Estimates for ideal, clean interfaces

WSi2(001) (I4/mmm)/GaSe(0001) (P-6m2) interface / estimated r2SCAN+rVV10 (remark: this method failed a lab check: work of separation) / work per unit area to separate the interface into two free surfaces 0.43 J m-2
CuZn(110) on PbO(001) (litharge structure) / estimated r2SCAN+rVV10 (remark: this method failed a lab check: a work of adhesion's change between two substrates) / reversible work per unit area to separate the interface into two free surfaces 0.53 J m-2
rutile-structured TiO2(101)/La(001) interface / estimated r2SCAN+rVV10 (remark: this method failed a lab check: a work of adhesion's change between two substrates) / reversible work per unit area to separate the interface into two free surfaces 2.2 J m-2
YOF(0001)/Ca(001) interface / estimated r2SCAN+rVV10 (remark: this method failed a lab check: a work of adhesion's change between two substrates) / reversible work per unit area to separate the interface into two free surfaces 0.63 J m-2
CoAl(110) (Pm-3m)/Cs2Se3(110) (Cmc2_1) interface / estimated r2SCAN+rVV10 (remark: this method failed a lab check: work of separation) / work per unit area to separate the interface into two free surfaces 0.99 J m-2
Fm-3m Pd(111) on I4/mcm Ir3Si(110) / estimated r2SCAN+rVV10 / work per unit area to separate the interface into two free surfaces 4.48 J m-2
TiAl(001) (P4/mmm)/PtGe(001) (Pnma) interface / estimated r2SCAN+rVV10 / work per unit area to separate the interface into two free surfaces 3.85 J m-2
Cc Ga2Se3(010) on P-4m2 HgCdTe2(001) [zincblende (100)] / estimated r2SCAN+rVV10 / work per unit area to separate the interface into two free surfaces 0.29 J m-2
TiAl(001) (P4/mmm)/XeF3(10-1) (P2_1/c) interface / estimated r2SCAN+rVV10 (remark: this method failed a lab check: work of separation) / work per unit area to separate the interface into two free surfaces 7.43 J m-2
CoSn2(101) (I4/mcm)/BaPd(111) (Cmcm) interface / estimated r2SCAN+rVV10 / work per unit area to separate the interface into two free surfaces 1.48 J m-2
YRh2(100) (Fd-3m)/NbO(100) (Pm-3m) interface / estimated r2SCAN+rVV10 / work per unit area to separate the interface into two free surfaces 3.55 J m-2
Pm-3m VIr3(110) on F-43m NiMnSb(100) / estimated r2SCAN+rVV10 / work per unit area to separate the interface into two free surfaces 4.46 J m-2
Tc(10-10) (P6_3/mmc)/TiTc(100) (Pm-3m) interface / estimated r2SCAN+rVV10 / work per unit area to separate the interface into two free surfaces 5.37 J m-2
Dy(10-10) (P6_3/mmc)/Ru7B3(10-10) (P6_3mc) interface / estimated r2SCAN+rVV10 / work per unit area to separate the interface into two free surfaces 4.4 J m-2
TmAu(111) (Pm-3m)/WSe2(0001) (P6_3/mmc) interface / estimated r2SCAN+rVV10 (remark: this method failed a lab check: work of separation) / work per unit area to separate the interface into two free surfaces 1.1 J m-2
Co(0001) on CaWO4(112) (scheelite structure) / estimated r2SCAN+rVV10 (remark: this method failed a lab check: a work of adhesion's change between two substrates) / reversible work per unit area to separate the interface into two free surfaces 0.83 J m-2
Pm-3n W(110) on I-42m Cu2ZnSiTe4(110) / estimated r2SCAN+rVV10 (remark: this method failed a lab check: work of separation) / work per unit area to separate the interface into two free surfaces 2.54 J m-2
BN(0001) (P6_3/mmc)/P(010) (Cmce) interface / estimated r2SCAN+rVV10 / work per unit area to separate the interface into two free surfaces 0.33 J m-2
Hf3Te2(001) (I4/mmm)/InN(10-10) (P6_3mc) interface / estimated r2SCAN+rVV10 (remark: this method failed a lab check: work of separation) / work per unit area to separate the interface into two free surfaces 0.59 J m-2
B-terminated ZrB2(0001)/Ce(111) interface / estimated r2SCAN+rVV10 (remark: this method has passed no lab check, and failed one on pairs that react) / reversible work per unit area to separate the interface into two free surfaces 5.74 J m-2
W(110) (Im-3m)/TmTl(111) (Pm-3m) interface / estimated r2SCAN+rVV10 / work per unit area to separate the interface into two free surfaces 2.97 J m-2
Pm-3n Mo3Ga(111) on Pm-3n Mo3Ge(111) / estimated r2SCAN+rVV10 / work per unit area to separate the interface into two free surfaces 5.81 J m-2
I4/mmm CaO2(001) on Fm-3m Ar(100) / estimated r2SCAN+rVV10 / work per unit area to separate the interface into two free surfaces 0.1 J m-2
LaZn(111) (Pm-3m)/CaSnO3(0001) (R-3) interface / estimated r2SCAN+rVV10 (remark: this method failed a lab check: work of separation) / work per unit area to separate the interface into two free surfaces 1.49 J m-2
MgAu(111) (Pm-3m)/Ho(0001) (P6_3/mmc) interface / estimated r2SCAN+rVV10 / work per unit area to separate the interface into two free surfaces 2.83 J m-2
Hf2S(0001) (P6_3/mmc)/Zr3Te(110) (I-4) interface / estimated r2SCAN+rVV10 / work per unit area to separate the interface into two free surfaces 4.12 J m-2
Mo(110) (Im-3m)/PdTe2(0001) (P-3m1) interface / estimated r2SCAN+rVV10 / work per unit area to separate the interface into two free surfaces 2.56 J m-2
Im-3m Nb(100) on I4/mcm Ta2B(001) / estimated r2SCAN+rVV10 / work per unit area to separate the interface into two free surfaces 4.66 J m-2
Nb4AlC3(0001) (P6_3/mmc)/TiGe2(111) (Fddd) interface / estimated r2SCAN+rVV10 / work per unit area to separate the interface into two free surfaces 3.57 J m-2
IrF3(0001) (R-3c)/SnSe2(0001) (P-3m1) interface / estimated r2SCAN+rVV10 / work per unit area to separate the interface into two free surfaces 1.16 J m-2
4H SiC(0001)B on Fddd Ag2SeO4(001) / estimated r2SCAN+rVV10 / work per unit area to separate the interface into two free surfaces 2.39 J m-2
P-6m2 ZrTe(10-11) on P-31m Ta2N(10-10) / estimated r2SCAN+rVV10 / work per unit area to separate the interface into two free surfaces 3.39 J m-2